{"formula": "Ca₂Sn₂O₅Cl₂", "sg": "I4/mmm, tetragonal", "xc": "ML-HSE06 hybrid DFT", "ε_∞": 3.3}
{"formula": "Zn₃Cd₆MoW₂N₁₂", "sg": "Pmn2₁, orthorhombic", "xc": "ML-r2SCAN meta-GGA", "ε_∞ (r2SCAN)": 6.8}
{"formula": "K₂SeO₄", "sg": "Pnma, orthorhombic", "xc": "ML-HSE06 hybrid DFT", "ε_∞": 2.3}
{"formula": "Nb2SiGeO8", "sg": "P212121", "xc": "ML-HSE06 hybrid DFT", "ε_∞": 4.4}
{"formula": "C2H8N4O4S2", "sg": "P-1", "xc": "ML-r2SCAN and r2SCAN+rVV10", "ε_∞": 2.9}
{"formula": "LiScPtO₄", "sg": "P3m1, trigonal", "xc": "ML-HSE06 hybrid DFT", "ε_∞": 4.6}
{"formula": "LiBa₄B₃P₆", "sg": "Im-3m, cubic", "xc": "ML-HSE06 hybrid DFT", "ε_∞": 6.4}
{"formula": "BaScTe₂F", "sg": "P4/mmm, tetragonal", "xc": "ML-HSE06 hybrid DFT", "ε_∞": 7.1}